Values estimated by a neural network.

[ML-HSE06 hybrid DFT] monoclinic PuBi2K3S6 (C2/m): predicted electronic band gap = 2.72 eV